Ba4Cr2TiMoO12 (R-3m) by ML-r2SCAN+U => fractional change in magnetic moment per fractional change in volume 0.29
LaAgIn4Fe2 (R-3m) by ML-r2SCAN (remark: probably metallic, and in good metals electrons carry most of the heat) => theoretical minimum κL 0.554 W/m·K